Estimates, from a fitted model

Columns: ML-estimated energy of formation [eV/at.]; ML-estimated hardness [GPa]; ML-estimated modulus of compression [GPa]
Mg17Eu2 | -0.08 1.66 34
dysprosium indate | -2.92 8.7 170
SbCuNi | -0.17 3.95 120
CuNa2O2 | -1.35 3.62 64
Au6Ru2V3Nd | -0.24 4.10 170
zirconium(IV) iodide (space group C2/c, monoclinic) | -1.01 0.77 11
Rb4GdPd2F15 | -2.65 1.79 26
Pt6MgO13 | -0.82 11.9 220
Eu17Li2 | -0.08 0.287 12
Ni2NaK3F8 | -2.75 1.65 56
InTi2 | -0.22 3.97 110
In3H | 0.05 0.74 38
Ta0.06Nb0.94N1.02 | -1.17 21.0 300
Rb19Sb3Ag2I12Se9 | -1.23 0.69 13
Zr5Ga3 | -0.59 7.4 110
Ga3Tb2I15 | -0.99 0.94 12
indium trichloride | -1.40 0.68 13
IrMg (space group Pm-3m, cubic) | -0.31 3.67 160
Ce0.97Y0.03BaO2.975 | -3.53 6.1 110
YSb2 | -0.86 2.86 60
PbFeSi2O6 | -2.43 6.5 90
PRu3 | -0.32 8.8 270
SiSb2 | -0.01 2.85 53
Mn3P0.12N1.83 | -0.43 9.8 140
cesium trifluorozincate | -2.86 1.90 43
Pt3Mo2 | -0.29 4.49 280
NiSi4 | -0.16 9.4 130
PbRuO4 | -1.11 5.6 120
Ga2SiO5 | -2.61 9.7 150
gold(III) iodide | -0.06 0.69 13
Si4Pt3 | -0.53 9.7 180
La0.2Tb0.8B5.86 | -0.48 23.3 170